* UNa2Ba4Cs2TeO12 (R-3m): ML-hybrid DFT (HSE06) predicted band gap 3.79 eV
* CoSi2 (110)/single-layer Sb2Te3 junction: ML-r2SCAN+rVV10 with HSE06 band edges (remark: this method failed a lab check) electron barrier -0.12 eV
* HgAgTi6 (Pm-3): ML-r2SCAN+rVV10 bulk modulus 124 GPa
* AgMg (110)/KTaO3 (110): ML-r2SCAN+rVV10 (remark: this method failed a lab check) work of separation 0.99 J/m²